Predictions of a model fitted to DFT for materials that may not exist (not first-principles results).

When N<sub>4</sub>OY (Pa-3, No. 205) is calculated with ML-HSE06, the estimated energy gap is 3.7 eV.
When BaSi2As2 (P42mc) is calculated with ML-r²SCAN+rVV10, the G is 39 GPa.
We ran ML-r²SCAN+rVV10 on C<sub>6</sub>CoF<sub>16</sub>N<sub>2</sub>O<sub>6</sub>P<sub>2</sub> (P-1, No. 2) and found that its effective mass of holes is 29 m_0.
When the rhombohedral NaInSe<sub>2</sub> (10-14)/cubic ZrO<sub>2</sub> (110) heterojunction is calculated with ML-r²SCAN+rVV10 with HSE06 band edges, the valence band offset E<sub>v</sub>(film) − E<sub>v</sub>(substrate) is 1.7 eV.